the In0.5625Al0.1875Ga0.25As/In0.1875Al0.8125As0.6875Sb0.3125 heterojunction (substrate: In0.82Al0.18As(001)) was studied in ML-HSE06 with spin–orbit coupling (remark: this method failed a lab check), where its electron barrier from the first layer into the second equals 0.83 eV.
Within ML-HSE06 with spin–orbit coupling, the InAs/In0.875Al0.125As0.6875P0.3125 heterojunction (substrate: InAs(110)) (remark: this method failed a lab check) is found to have an electron barrier from the first layer into the second of 0.20 eV.
the Si0.78125Ge0.15625Sn0.0625/Si heterojunction (substrate: Si0.5Ge0.5(110)) was studied in ML-HSE06 with spin–orbit coupling (remark: this method failed a lab check), where its electron barrier from the first layer into the second equals -0.14 eV.
Within ML-HSE06 with spin–orbit coupling, the In0.4375Ga0.5625P/Al0.75Ga0.25As heterojunction (substrate: GaAs(001)) (remark: this method failed a lab check) is found to have an electron barrier from the first layer into the second of 0.05 eV.
the Cd0.625Mg0.375Te/In0.5Al0.5Sb heterojunction (substrate: InAs0.375Sb0.625(110)) was studied in ML-HSE06 with spin–orbit coupling (remark: this method failed a lab check), where its electron barrier from the first layer into the second equals -0.15 eV.
the ZnS0.5625Te0.4375/Al0.5625Ga0.4375As heterojunction (substrate: Ge(110)) was studied in ML-HSE06 with spin–orbit coupling (remark: this method failed a lab check), where its electron barrier from the first layer into the second equals 0.07 eV.
InAs0.1875P0.8125/Al0.0625Ga0.9375Sb on InP(001) was studied in ML-HSE06 with spin–orbit coupling (remark: this method failed a lab check), where its electron barrier from the first layer into the second equals 0.64 eV.
InAs/CdS0.875Te0.125 on Zn0.4375Cd0.5625Se(001) was studied in ML-HSE06 with spin–orbit coupling (remark: this method failed a lab check), where its electron barrier from the first layer into the second equals 0.29 eV.
Within ML-HSE06 with spin–orbit coupling, the In0.75Ga0.25As/In0.6875Ga0.3125P heterojunction (substrate: GaAs(001)) (remark: this method failed a lab check) is found to have an electron barrier from the first layer into the second of 0.53 eV.
Within ML-HSE06 with spin–orbit coupling, the Si0.75Ge0.25/Al0.25Ga0.75As0.875P0.125 heterojunction (substrate: InP(001)) (remark: this method failed a lab check) is found to have an electron barrier from the first layer into the second of 0.55 eV.
the HgSe/ZnSe0.4375Te0.5625 heterojunction (substrate: ZnTe(001)) was studied in ML-HSE06 with spin–orbit coupling (remark: this method failed a lab check), where its electron barrier from the first layer into the second equals 1.64 eV.
Within ML-HSE06 with spin–orbit coupling, the In0.0625Al0.9375As0.6875P0.3125/ZnS heterojunction (substrate: GaAs(001)) (remark: this method failed a lab check) is found to have an electron barrier from the first layer into the second of 0.00 eV.
Within ML-HSE06 with spin–orbit coupling, Al0.5625Ga0.4375As/AlP on GaAs(001) (remark: this method failed a lab check) is found to have an electron barrier from the first layer into the second of -0.67 eV.
In0.25Al0.625Ga0.125As/Al0.5Ga0.5As0.375Sb0.625 on InP(110) was studied in ML-HSE06 with spin–orbit coupling (remark: this method failed a lab check), where its electron barrier from the first layer into the second equals 0.34 eV.
the Zn0.375Cd0.625Se/InP heterojunction (substrate: InAs(001)) was studied in ML-HSE06 with spin–orbit coupling (remark: this method failed a lab check), where its electron barrier from the first layer into the second equals 0.02 eV.
Within ML-HSE06 with spin–orbit coupling, the In0.375Al0.0625Ga0.5625P/GaAs heterojunction (substrate: InP(001)) (remark: this method failed a lab check) is found to have an electron barrier from the first layer into the second of -0.35 eV.
the In0.1875Al0.125Ga0.6875As0.4375P0.5625/GaAs heterojunction (substrate: GaSb(001)) was studied in ML-HSE06 with spin–orbit coupling (remark: this method failed a lab check), where its electron barrier from the first layer into the second equals -0.25 eV.
Within ML-HSE06 with spin–orbit coupling, the Si0.59375Ge0.40625/Si0.8125Ge0.1875 heterojunction (substrate: AlAs0.9375P0.0625(001)) (remark: this method failed a lab check) is found to have an electron barrier from the first layer into the second of -0.19 eV.
Within ML-HSE06 with spin–orbit coupling, AlP0.1875Sb0.8125/AlAs on GaAs(110) (remark: this method failed a lab check) is found to have an electron barrier from the first layer into the second of 0.34 eV.
the InAs/Al0.75Ga0.25As0.1875Sb0.8125 heterojunction (substrate: InP(001)) was studied in ML-HSE06 with spin–orbit coupling (remark: this method failed a lab check), where its electron barrier from the first layer into the second equals 1.11 eV.
Within ML-HSE06 with spin–orbit coupling, the In0.8125Ga0.1875As0.875Sb0.125/InP heterojunction (substrate: Al0.5Ga0.5Sb(001)) (remark: this method failed a lab check) is found to have an electron barrier from the first layer into the second of 0.46 eV.
InAs/GaAs0.9375P0.0625 on GaAs(001) was studied in ML-HSE06 with spin–orbit coupling (remark: this method failed a lab check), where its electron barrier from the first layer into the second equals 0.62 eV.
Within ML-HSE06 with spin–orbit coupling, the Al0.6875Ga0.3125As0.4375Sb0.5625/In0.875Ga0.125P heterojunction (substrate: Hg0.3125Mg0.6875Se(110)) (remark: this method failed a lab check) is found to have an electron barrier from the first layer into the second of -0.88 eV.
Within ML-HSE06 with spin–orbit coupling, the In0.125Al0.125Ga0.75As0.125P0.875/Al0.0625Ga0.9375P0.6875Sb0.3125 heterojunction (substrate: Si0.25Ge0.75(001)) (remark: this method failed a lab check) is found to have an electron barrier from the first layer into the second of 0.16 eV.
the In0.0625Al0.9375As0.8125P0.1875/GaAs heterojunction (substrate: InP(110)) was studied in ML-HSE06 with spin–orbit coupling (remark: this method failed a lab check), where its electron barrier from the first layer into the second equals -0.61 eV.
In0.875Ga0.125As/InP on GaAs0.375Sb0.625(001) was studied in ML-HSE06 with spin–orbit coupling (remark: this method failed a lab check), where its electron barrier from the first layer into the second equals 0.47 eV.
Within ML-HSE06 with spin–orbit coupling, the InAs/In0.625Al0.125Ga0.25As heterojunction (substrate: GaAs0.5625Sb0.4375(001)) (remark: this method failed a lab check) is found to have an electron barrier from the first layer into the second of 0.25 eV.
the GaAs/In0.875Ga0.125P heterojunction (substrate: GaAs0.25P0.75(110)) was studied in ML-HSE06 with spin–orbit coupling (remark: this method failed a lab check), where its electron barrier from the first layer into the second equals -0.35 eV.
the AlN/In0.0625Al0.8125Ga0.125N heterojunction (substrate: GaN(0001)) was studied in ML-HSE06 with spin–orbit coupling (remark: this method failed a lab check), where its electron barrier from the first layer into the second equals -0.63 eV.
In0.5Ga0.5As0.9375P0.0625/In0.125Al0.6875Ga0.1875As0.75Sb0.25 on GaAs(001) was studied in ML-HSE06 with spin–orbit coupling (remark: this method failed a lab check), where its electron barrier from the first layer into the second equals 0.54 eV.
the Si0.21875Ge0.65625Sn0.125/Si0.28125Ge0.71875 heterojunction (substrate: Si(001)) was studied in ML-HSE06 with spin–orbit coupling (remark: this method failed a lab check), where its electron barrier from the first layer into the second equals 0.07 eV.
the Si0.53125Ge0.46875/Al0.75Ga0.25As0.625P0.375 heterojunction (substrate: InP(001)) was studied in ML-HSE06 with spin–orbit coupling (remark: this method failed a lab check), where its electron barrier from the first layer into the second equals 0.39 eV.